Neither calculated nor measured, every value below is a machine-learned model's estimate of what the named method would find. Some random noise has been added.

Entry for Ga substituting for Be with the Na_Be substitutional defect as its nearest neighbour in wurtzite BeO: ML-HSE06 pair binding energy (energy of the isolated neutral defects minus that of the neutral pair) = 6.5 eV.
ML-r2SCAN+rVV10 | a layer of Zn(0001) on a substrate of CrB-type NbB(111) with Zr at 1/3 monolayer coverage sandwiched between them (remark: this method has passed no lab check, and failed one on pairs that react) | interfacial work of separation | 3.02 J/m²
The ML-HSE06 prediction for the total binding energy (neutral cluster relative to all its separate neutral parts, positive if bound) of a cluster of three B and one Sb substituted next to a vacancy in Si is 3.8 eV.
In the case of a single Be atom replacing Ga with interstitial Au as its nearest neighbour in GaN (P63mc), the association energy (energy released on pairing, with all species neutral) from ML-HSE06 is 2.55 eV.
